Machine-learning estimates, not calculations

## Ga2O3, mobile interstitial Fe with charge +1, β-phase
ML-predicted r2SCAN results
migration barrier: 0.19 eV

## diamond (C), extra Na atom between lattice sites immediately neighbouring a single Be interstitial
ML-HSE06 results
complex binding energy for total charge 0: 0.97 eV